Learned estimates of DFT results:

When the crystalline Ta<sub>3</sub>ScN<sub>4</sub>–a-SiO<sub>2</sub> interface is calculated with ML-DFT (r2SCAN) (remark: a learned potential made the glass; this method failed a lab check), the effective work function is 4.2 eV.
We ran ML-DFT (r2SCAN) on the AuZr–a-SiO<sub>2</sub> interface (remark: a learned potential made the glass; this method failed a lab check) and found that its effective work function is 3.9 eV.
We ran ML-DFT (r2SCAN) on crystalline Pt3WC4 on amorphous SiO2 (remark: a learned potential made the glass; this method failed a lab check) and found that its effective work function is 4.6 eV.
We ran ML-DFT (r2SCAN) on BaLa on amorphous Al2O3 (remark: a learned potential made the glass; this method failed a lab check) and found that its effective work function is 3.3 eV.
When GaHf on amorphous HfO2 is calculated with ML-DFT (r2SCAN) (remark: a learned potential made the glass; this method failed a lab check), the effective work function is 3.6 eV.
When the crystalline TaWN<sub>2</sub>–a-Al<sub>2</sub>O<sub>3</sub> interface is calculated with ML-DFT (r2SCAN) (remark: a learned potential made the glass; this method failed a lab check), the effective work function is 4.8 eV.
We ran ML-DFT (r2SCAN) on the TaW–a-Al<sub>2</sub>O<sub>3</sub> interface (remark: a learned potential made the glass; this method failed a lab check) and found that its effective work function is 3.9 eV.
When the largely disordered CuW–a-HfO<sub>2</sub> interface, with 4.5 O/nm² at the interface is calculated with ML-DFT (r2SCAN) (remark: a learned potential made the glass; this method failed a lab check), the effective work function is 4.5 eV.